Predictions of a model fitted to DFT.

When amorphous As20Ge13Te30Se37 is calculated with an ML model of a learned potential, the density is 4.66 g/cm³.
When amorphous Te80Mg20 oxide is calculated with an ML model of a learned potential, the density is 4.54 g/cm³.